A fitted model's guesses for possibly hypothetical materials

When C15H9BrO2 (P-1) is calculated with ML-r2SCAN+SOC, the magnitude of the conduction-band spin splitting is 0.0 meV.
We ran ML-r2SCAN+SOC on Be9Hg2MgTe12 (P-43m) and found that its magnitude of the conduction-band spin splitting is 0.1 meV.
When SrAl2Si2O8 (strontium aluminosilicate) (P-1) is calculated with ML-r2SCAN+SOC, the magnitude of the conduction-band spin splitting is 0.0 meV.
When B12H8N2O4Pd (P21/c) is calculated with ML-r2SCAN+SOC, the magnitude of the conduction-band spin splitting is 0.0 meV.
When AlNaS4Zn2 (I-42m) is calculated with ML-r2SCAN+SOC, the magnitude of the conduction-band spin splitting is 0.0 meV.
When F2GeS2Sr2 (P21/m) is calculated with ML-r2SCAN+SOC, the magnitude of the conduction-band spin splitting is 0.0 meV.
We ran ML-r2SCAN+SOC on BaBi2Sr2 (Ibam) and found that its magnitude of the conduction-band spin splitting is 0.0 meV.
We ran ML-r2SCAN+SOC on BaCuMg6Sc7Te18 (P3m1) and found that its magnitude of the conduction-band spin splitting is 0.0 meV.